formula  method  remark  EWF [eV]
V<sub>3</sub>Pd/a-HfO<sub>2</sub> gate stack, with 4.5 interfacial O atoms per nm²  ML-r2SCAN  a learned potential made the glass; this method failed a lab check  4.15